Estimates for ideal, clean interfaces

At the ML-r²SCAN+rVV10 level, CoAl(110) on MgB2(10−11) (aluminium diboride structure) (remark: this method has passed no lab check, and failed one on pairs that react) shows a work of separation of 3.32 J/m^2.

At the ML-r²SCAN+rVV10 level, Mg₂NF(001)/LaAsTe(001) shows a work of separation of 0.95 J/m^2.

At the ML-r²SCAN+rVV10 level, Pa(110)/ZnSe(110) (remark: this method failed a lab check: work of separation) shows a work of separation of 1.99 J/m^2.

According to ML-r²SCAN+rVV10, Cu(110)/MgBe₂N₂(0001) (remark: this method failed a lab check: work of separation) has a work of separation of 1.47 J/m^2.

According to ML-r²SCAN+rVV10, Pmmn Cu3Ge(100) on Ibam Ti6Ge5(110) has a work of separation of 3.02 J/m^2.

At the ML-r²SCAN+rVV10 level, Ir(110)/CaF₂(111) (remark: this method failed a lab check: work of separation) shows a work of separation of 0.6 J/m^2.

At the ML-r²SCAN+rVV10 level, TiSi₂(111) (Fddd)/YGe(111) shows a work of separation of 2.03 J/m^2.

At the ML-r²SCAN+rVV10 level, Au(111)/SrHg(100) shows a work of separation of 2.33 J/m^2.